Machine-learning estimates, not calculations

We ran surrogate HSE06 on the Nb_Ga–Ca_Ga pair in cubic gallium monoarsenide (remark: shallow levels aren't counted) and found that its ε(0/1-) − E_v is 1.03 eV.

We ran estimated HSE06 on the Si_Zr–Ga_O pair in monoclinic zirconium oxide (remark: shallow levels aren't counted) and found that its ε(3+/1+) − E_v is 2.84 eV.

We ran ML-estimated HSE06 on La on B's site next to La on B's site in BN (space group F-43m) (remark: shallow levels aren't counted) and found that its ε(0/1-) − E_v is 5.76 eV.

When the S_C–Re_C pair in carbon (space group Fd3̄m) is calculated with estimated HSE06 (remark: shallow levels aren't counted), the ε(0/1-) − E_v is 4.42 eV.

When the V_Ga–Ca_Ga pair in beta-gallia is calculated with ML-estimated HSE06 (remark: shallow levels aren't counted), the ε(2+/1+) − E_v is 0.67 eV.

We ran ML-HSE06 on the Li_Hf–C_O pair in o-hafnium dioxide (space group Pca2₁) (remark: shallow levels aren't counted) and found that its ε(3+/1+) − E_v is 2.77 eV.

We ran ML-HSE06 on the Sn_C–I_C pair in 4H-carborundum (remark: shallow levels aren't counted) and found that its ε(0/1-) − E_v is 2.84 eV.

When Be on Hf's site next to Ga on Zr's site in HfZrO4 (space group Pc) (an ordered alloy) is calculated with surrogate HSE06 (remark: shallow levels aren't counted), the ε(1-/3-) − E_v is 1.7 eV.